Calculated results with some random noise added

Calculations on the $\mathrm{S_{O}}$–$\mathrm{W_{Hf}}$ complex in m-HfO$_2$ with approximate HSE (remark: some electrons of S_O–W_Hf(-4) may be the host's own; some electrons of W_Hf(-3) may be the host's own; a level of S_O–W_Hf may be missing) yield a binding energy (positive if they attract) (Fermi level at the conduction band's bottom) of 1.46 eV.